Estimates for ideal, clean interfaces

{"compound": "AlB2-type YSi₂(101̄1)/Pd₅B₂(100)", "method": "surrogate r2SCAN+rVV10", "separation work [J/m^2]": 2.92}
{"compound": "Fm-3m Co(111) on R-3m RbTmS2(10-11)", "method": "surrogate r2SCAN+rVV10", "remark": "this method failed a lab check: work of separation", "separation work [J/m^2]": 1.12}
{"compound": "P4/nmm InBi(001) on R-3c Ga2O3(10-11)", "method": "surrogate r2SCAN+rVV10", "remark": "this method failed a lab check: work of separation", "separation work [J/m^2]": 0.61}
{"compound": "YbIn(100)/Be(101̄0)", "method": "surrogate r2SCAN+rVV10", "separation work [J/m^2]": 2.67}
{"compound": "AlInAs₂(100) [zincblende (110)]/InAs(110)", "method": "surrogate r2SCAN+rVV10", "separation work [J/m^2]": 1.59}
{"compound": "Pm-3m SmRh(111) on Pm-3m VTc(111)", "method": "surrogate r2SCAN+rVV10", "separation work [J/m^2]": 4.06}
{"compound": "TiN(100)/LaPb₃(100)", "method": "surrogate r2SCAN+rVV10", "separation work [J/m^2]": 1.17}
{"compound": "Ni(110)/Th(111)", "method": "surrogate r2SCAN+rVV10", "separation work [J/m^2]": 4.27}
{"compound": "PtTe(0001)/Zr₅Te₆(101̄0)", "method": "surrogate r2SCAN+rVV10", "separation work [J/m^2]": 0.52}
{"compound": "SrTl(110)/ZrSi₂(010)", "method": "surrogate r2SCAN+rVV10", "separation work [J/m^2]": 1.88}
{"compound": "NdZn(100)/SnF₄(001)", "method": "surrogate r2SCAN+rVV10", "remark": "this method failed a lab check: work of separation", "separation work [J/m^2]": 1.77}
{"compound": "NaCl(110)/Ca₃AsN(100)", "method": "surrogate r2SCAN+rVV10", "separation work [J/m^2]": 0.56}
{"compound": "Li(110)/SrCN₂(011̄2)", "method": "surrogate r2SCAN+rVV10", "remark": "this method failed a lab check: work of separation", "separation work [J/m^2]": 0.67}
{"compound": "Hf₂Ge(101)/Fe(110)", "method": "surrogate r2SCAN+rVV10", "separation work [J/m^2]": 3.41}
{"compound": "ScAl₃(110)/YPd₃(110)", "method": "surrogate r2SCAN+rVV10", "separation work [J/m^2]": 4.4}
{"compound": "HoTl(100)/Zr₃Te(100)", "method": "surrogate r2SCAN+rVV10", "separation work [J/m^2]": 2.64}
{"compound": "ZrSi₂(021)/PtCoO₂(112̄0)", "method": "surrogate r2SCAN+rVV10", "separation work [J/m^2]": 3.04}
{"compound": "Au(111)/WSi₂(001)", "method": "surrogate r2SCAN+rVV10", "separation work [J/m^2]": 2.52}
{"compound": "Ni(100)/V₂C(110)", "method": "surrogate r2SCAN+rVV10", "separation work [J/m^2]": 5}
{"compound": "TmMg(100)/CuGaTe₂(103)", "method": "surrogate r2SCAN+rVV10", "remark": "this method failed a lab check: work of separation", "separation work [J/m^2]": 2.45}
{"compound": "TbMg(100)/LaRh(010)", "method": "surrogate r2SCAN+rVV10", "separation work [J/m^2]": 1.36}
{"compound": "Pm-3m LaPb3(100) on F-43m ErAuSn(110)", "method": "surrogate r2SCAN+rVV10", "remark": "this method failed a lab check: work of separation", "separation work [J/m^2]": 1.72}
{"compound": "HfO₂(100) (polar orthorhombic hafnia type) with a Ni(111) overlayer", "method": "surrogate r2SCAN+rVV10", "remark": "this method failed a lab check: a work of adhesion's change between two substrates", "ideal work of separation (W_sep) [J/m^2]": 1.48}
{"compound": "LaPd₃(110)/tetragonal HfO₂(100)", "method": "surrogate r2SCAN+rVV10", "remark": "this method failed a lab check: work of separation", "separation work [J/m^2]": 1.46}